These calculated values have been blurred a little, so none is exact.

Checked the approximate DFT-r2SCAN energy change on moving the impurity from bulk germanium to the interface for substitutional N on the Ge site at the GaAs/Ge(001) interface (1.55×10¹⁴ cm⁻²) and got about -0.41 eV.
The Eb(sol–vac) (attraction positive) obtained with approximate DFT-r2SCAN for diffusion of the Ag(W)-V(W) complex in W is about 0.65 eV.
The approximate DFT-r2SCAN value of the free energy of solute segregation to grain boundaries for the Ta impurity in HCP Co at T = 800 K is about -0.45 eV.
In the case of Ta migration by the vacancy mechanism in Nb (Im-3m, bcc, on Nb's site, paired with a vacancy of Nb), the vacancy formation energy (Evf) from approximate DFT-r2SCAN is 2.95 eV.
For R-3m GeSb2Te4(0001) grown on P-3m1 CaCd2P2(0001), the Ec(GeSb2Te4) - Ec(CaCd2P2) at the approximate r2SCAN+rVV10 with HSE06 band edges level of theory is about -1.57 eV.
